## orthorhombic O10P2SbTa (Fddd), O self-interstitial (O_i)
ML-r2SCAN with HSE06 band edges results
remark: further charges may be stable
transition level above valence band (+1/0): 1.9 eV

## Y2Pt2O7 (Fd-3m)
ML-r2SCAN results
mean lattice thermal conductivity with one isotope of each element at 300 K by the Boltzmann equation in r2SCAN: 20 W/(m K)

## melt-quenched amorphous (SiO2)0.79(SrO)0.16(MgO)0.05
ML-HSE06 results
remark: a learned potential made the glass
estimated gap with tail states: 5.5 eV

## Y6PdAs2Mg3 (C2/m)
ML-r2SCAN results
energy of formation: -0.7 eV/atom